Estimated by a model fitted to DFT

When Fm-3m platinum(111) grown on P6_3/mmc manganese arsenide (10-11) is calculated with ML-estimated r²SCAN+rVV10, the work of separation is 3.2 J/m².

We ran ML-estimated r²SCAN+rVV10 on P4/nmm calcium hydride bromide (001) grown on Pnma barium carbonate (101) and found that its work of separation is 0.2 J/m².

We ran ML-estimated r²SCAN+rVV10 on Fm-3m GeTe(100) on Pnma LaYO3(100) and found that its work of separation is 0.8 J/m².

When a film of beryllium(0001) on aluminum fluoride (01−12) is calculated with ML-estimated r²SCAN+rVV10 (remark: this method failed a lab check: a work of adhesion's change between two substrates), the work of separation is 0.4 J/m².

We ran ML-estimated r²SCAN+rVV10 on Pm-3m ScPd3(100) grown on Pmc2_1 AlInN2(100) [wurtzite (11-20)] (remark: this method failed a lab check: work of separation) and found that its work of separation is 3.7 J/m².

We ran ML-estimated r²SCAN+rVV10 on P6_3/mmc rhenium(0001) grown on Fm-3m niobium carbide (100) and found that its work of separation is 3.7 J/m².

When CoAl(110) on HfO2(−111) (baddeleyite structure) is calculated with ML-estimated r²SCAN+rVV10 (remark: this method failed a lab check: a work of adhesion's change between two substrates), the work of separation is 1.3 J/m².

We ran ML-estimated r²SCAN+rVV10 on Fd-3m YPt2(110) grown on Fm-3m potassium hydride (110) (remark: this method failed a lab check: work of separation) and found that its work of separation is 1.3 J/m².

We ran ML-estimated r²SCAN+rVV10 on Pmmn copper monotelluride (001) grown on Pm-3m MgAu(100) and found that its work of separation is 1.2 J/m².

We ran ML-estimated r²SCAN+rVV10 on I4/mcm Fe2B(001) on I4/mmm Li2CN2(100) (remark: this method failed a lab check: work of separation) and found that its work of separation is 0.8 J/m².

We ran ML-estimated r²SCAN+rVV10 on Pnma platinum silicide (011) grown on P6_3/mmc dihafnium sulfide (0001) and found that its work of separation is 4.4 J/m².

We ran ML-estimated r²SCAN+rVV10 on Pm-3m LaPd3(110) grown on F-43m boron nitride (110) (remark: this method failed a lab check: work of separation) and found that its work of separation is 1.7 J/m².

We ran ML-estimated r²SCAN+rVV10 on Fm-3m copper(110) grown on I4/mmm Ba3In2O6(001) (remark: this method failed a lab check: work of separation) and found that its work of separation is 1.2 J/m².

We ran ML-estimated r²SCAN+rVV10 on I4/mmm CaO2(001) on Pmn21 Te2SO7(010) and found that its work of separation is 0.2 J/m².

When P4/mbm Mo3B2(201) grown on Fm-3m zirconia(110) is calculated with ML-estimated r²SCAN+rVV10 (remark: this method failed a lab check: work of separation), the work of separation is 2.1 J/m².

We ran ML-estimated r²SCAN+rVV10 on Pm-3m ScPt3(110) grown on Fm-3m PtIn2(110) and found that its work of separation is 3.2 J/m².

When Fm-3m Co2MnGe(110) grown on Fm-3m scandium monoselenide (100) is calculated with ML-estimated r²SCAN+rVV10, the work of separation is 2.1 J/m².

We ran ML-estimated r²SCAN+rVV10 on Pbcm CaNb2O4(100) grown on Pnma strontium stannate (010) and found that its work of separation is 2.1 J/m².

We ran ML-estimated r²SCAN+rVV10 on Ni(001) on Mo5Si3(101) (W5Si3 structure) (remark: this method has passed no lab check, and failed one on pairs that react) and found that its work of separation is 4.5 J/m².

When P63/mmc Sr(0001) on P63/mmc Ti2InN(0001) is calculated with ML-estimated r²SCAN+rVV10, the work of separation is 2.1 J/m².

When P4/nmm barium hydride iodide (001) grown on Pm-3m barium zirconate (100) is calculated with ML-estimated r²SCAN+rVV10, the work of separation is 0.3 J/m².

We ran ML-estimated r²SCAN+rVV10 on Zn(0001) on MoO3(100) (molybdite structure) (remark: this method failed a lab check: a work of adhesion's change between two substrates) and found that its work of separation is 0.7 J/m².

When P4mm BaTiO3(100) on R-3m KErS2(0001) is calculated with ML-estimated r²SCAN+rVV10, the work of separation is 0.6 J/m².

We ran ML-estimated r²SCAN+rVV10 on P2_1/m Pt6Si5(001) grown on Pm-3m TmIn3(110) and found that its work of separation is 2.7 J/m².